Machine-learning estimates, not calculations

Y₂Ti₂O₇(110) (Fd3̄m) deposited on Sr₃SiO(100) (Pnma)
functional: surrogate r²SCAN+rVV10
work of separation: 1.2 J/m²